AgAu3Ca3 in C2/m by ML-r2SCAN → resistivity times mean free path 22 ×10⁻¹⁶ Ω m²
Ge4Ni3Pd in Pm by ML-r2SCAN → resistivity times mean free path 15 ×10⁻¹⁶ Ω m²
Sc4IrGe2 in R-3m by ML-r2SCAN → resistivity times mean free path 23 ×10⁻¹⁶ Ω m²
La6Zn2Ga in Fmmm by ML-r2SCAN → resistivity times mean free path 20 ×10⁻¹⁶ Ω m²
C3Mo2Zr in P42/nmc by ML-r2SCAN → resistivity times mean free path 15 ×10⁻¹⁶ Ω m²
AgHTi in P4/nmm by ML-r2SCAN → resistivity times mean free path 18 ×10⁻¹⁶ Ω m²
MoNb2Sn2 in P4/mbm by ML-r2SCAN → resistivity times mean free path 23 ×10⁻¹⁶ Ω m²
B3Hf4Ir4Ru2 in I4/mmm by ML-r2SCAN → resistivity times mean free path 20 ×10⁻¹⁶ Ω m²
SnMoPd4Au2 in Cccm by ML-r2SCAN → resistivity times mean free path 16 ×10⁻¹⁶ Ω m²
CuS3Tb4 in Cmmm by ML-r2SCAN → resistivity times mean free path 20 ×10⁻¹⁶ Ω m²
Pt3Ru4 in C2/m by ML-r2SCAN → resistivity times mean free path 8 ×10⁻¹⁶ Ω m²
AsTe in P63/mmc by ML-r²SCAN+rVV10 → resistivity times mean free path 9 ×10⁻¹⁶ Ω m²
ScMn4Ge2 in P42/mnm by ML-r2SCAN → resistivity times mean free path 26 ×10⁻¹⁶ Ω m²
Co3Ti2W3Zn9 in P-1 by ML-r2SCAN → resistivity times mean free path 27 ×10⁻¹⁶ Ω m²
MgAg10Ga2 in Fmmm by ML-r2SCAN → resistivity times mean free path 13 ×10⁻¹⁶ Ω m²
IrPd5Te12 in C2/m by ML-r²SCAN+rVV10 → resistivity times mean free path 28 ×10⁻¹⁶ Ω m²
OSe6 in R-3m by ML-r2SCAN → resistivity times mean free path 43 ×10⁻¹⁶ Ω m²
Al3Nb2NiRh2Zr in Amm2 by ML-r2SCAN → resistivity times mean free path 28 ×10⁻¹⁶ Ω m²
HfNb3 in Fm-3m by ML-r2SCAN → resistivity times mean free path 5.2 ×10⁻¹⁶ Ω m²
Ag3Br3F in Cmcm by ML-r²SCAN+rVV10 → resistivity times mean free path 32 ×10⁻¹⁶ Ω m²
Be3MnSi24Ti8 in C222 by ML-r2SCAN → resistivity times mean free path 29 ×10⁻¹⁶ Ω m²
ClCr2ITe2 in Pmm2 by ML-r²SCAN+rVV10 → resistivity times mean free path 98 ×10⁻¹⁶ Ω m²
Ca2Pd6Ge in C2/m by ML-r2SCAN → resistivity times mean free path 21 ×10⁻¹⁶ Ω m²
MgScSn11 in C2/m by ML-r2SCAN → resistivity times mean free path 17 ×10⁻¹⁶ Ω m²
IrMnO4 in P4/nmm by ML-r²SCAN+U → resistivity times mean free path 34 ×10⁻¹⁶ Ω m²
AgGa3Ni6 in Cmc21 by ML-r2SCAN → resistivity times mean free path 16 ×10⁻¹⁶ Ω m²
Bi2Cd2La in P-3m1 by ML-r²SCAN+rVV10 → resistivity times mean free path 27 ×10⁻¹⁶ Ω m²
Cr6Mn2RuZr3 in P4/mmm by ML-r2SCAN → resistivity times mean free path 20 ×10⁻¹⁶ Ω m²
AuGa4Pd3Y2 in P-4m2 by ML-r2SCAN → resistivity times mean free path 12 ×10⁻¹⁶ Ω m²
Ta3V in P4/nmm by ML-r2SCAN → resistivity times mean free path 8 ×10⁻¹⁶ Ω m²
Hf4AgGeN2 in P-6m2 by ML-r2SCAN → resistivity times mean free path 18 ×10⁻¹⁶ Ω m²
AgCa2Cu3Sn4 in P-4m2 by ML-r2SCAN → resistivity times mean free path 14 ×10⁻¹⁶ Ω m²